Estimated by a model fitted to DFT

ML-HSE06 gives Ti on the Si sublattice adjacent to Sc at a site normally held by Si in HfSiO4 (space group I41/amd) (remark: shallow levels aren't counted) a transition level for 0/-1 relative to the VBM of 0.86 eV. ML-estimated HSE06 predicts that the 1NN complex of the H_i defect with an extra Li atom between lattice sites in β-Si3N4 (remark: shallow levels aren't counted) has a transition level above valence band (+2/0) of 2.33 eV. surrogate HSE06 predicts that interstitial O beside a Pt atom occupying a Si site in 4H-SiC (remark: shallow levels aren't counted) has a transition level above valence band (+1/0) of 0.34 eV. estimated HSE06 predicts that the Ca_Sc substitutional defect with the Cu-on-Sc substitution as its nearest neighbour in cubic Sc2O3 (space group Ia-3) (remark: shallow levels aren't counted) has a -1/-2 level, VBM-referenced of 1.98 eV. surrogate HSE06 predicts that the Ge vacancy next to one Cr atom in an interstitial position in diamond-cubic Ge (remark: shallow levels aren't counted) has a position of the -1/-2 level above the VBM of 0.53 eV. ML-HSE06 predicts that interstitial Fe next to interstitial vanadium (V, which isn't a vacancy) in diamond cubic Si (space group Fd-3m) (remark: shallow levels aren't counted) has a trap level E_t − E_v (2+/1+) of 0.31 eV. ML-predicted HSE06 predicts that interstitial Ga next to interstitial Na in wurtzite GaN (remark: shallow levels aren't counted) has an energy of the +4/+2 transition above the valence band top of 1.55 eV. estimated HSE06 predicts that the nearest-neighbour pair of the As-on-Si substitution and a single N interstitial in α-quartz SiO2 (remark: shallow levels aren't counted) has a ε(+1/0) above the valence band maximum of 1.76 eV. ML-predicted HSE06 gives Ta on Be's site next to a vacancy of Be in wurtzite BeO (space group P63mc) (remark: shallow levels aren't counted) a transition level above valence band (+1/0) of 4.3 eV. estimated HSE06 predicts that a complex of Al at a Hf site and an I atom occupying an O site in monoclinic HfO2 (space group P21/c) (remark: shallow levels aren't counted) has a transition level above valence band (+2/0) of 1.53 eV. surrogate HSE06 predicts that the Re_In-V_Ga complex in crystalline InGaZnO4, with Ga and Zn ordered in rows (remark: shallow levels aren't counted) has a ε(0/-1) − E_V of 2.66 eV. ML-estimated HSE06 gives the nearest-neighbour configuration of the Hf_Zr substitutional defect and one B atom in place of a host Zr atom in monoclinic ZrO2 (remark: shallow levels aren't counted) a ε(+1/0) above the valence band maximum of 0.69 eV.